# ML estimates for real and hypothetical materials (not calculations)

the Rh(111)/Mo-terminated rhombohedral MoB2-type MoB$_{2}$(0001) interface was studied in ML-r²SCAN+rVV10 (remark: this method failed a lab check), where its work of adhesion (capped at twice the metal surface energy) equals 5.5 J/m2.
Within ML-r²SCAN+rVV10, the Ta(110)/rutile-type OsO$_{2}$(110) interface (remark: this method failed a lab check) is found to have a work of adhesion (capped at twice the metal surface energy) of 4.79 J/m2.
Within ML-r²SCAN+rVV10, Ni(001) on Al-ended Ti2AlN(0001) (211 MAX structure) (remark: this method failed a lab check) is found to have a work of adhesion (capped at twice the metal surface energy) of 4.63 J/m2.
the CuPd(110)/Ti-terminated 211 MAX-type Ti$_{2}$AlN(0001) interface was studied in ML-r²SCAN+rVV10 (remark: this method failed a lab check), where its work of adhesion (capped at twice the metal surface energy) equals 3.85 J/m2.